Task: estimate the ML-r²SCAN+rVV10 result for a K(110)/MoO2(010) stack (remark: this method failed a lab check).
Answer: interfacial work of separation 1.22 J/m^2